Cs$_2$MgCe$_3$O$_{12}$ in R-3m, No. 166 was studied in ML-r2SCAN meta-GGA, where its E(VB) − E(VB−1) in the spin channel of the valence-band maximum equals 0.072 eV.

Within ML-r2SCAN+U, Zn$_3$Cr(VO$_4$)$_4$ in Pm, No. 6 is found to have an E(VB) − E(VB−1) in the spin channel of the valence-band maximum of 0.070 eV.